Estimated by a model fitted to DFT

Compound  System  Functional  Migration barrier [eV]
zinc-blende GaAs  W(i) carrying total charge +3  ML-r2SCAN  1.61